crystal  symmetry  functional  energy of formation [eV/atom]
Zr3Mn7SbH14Se22  P1  ML-r²SCAN+rVV10  -0.62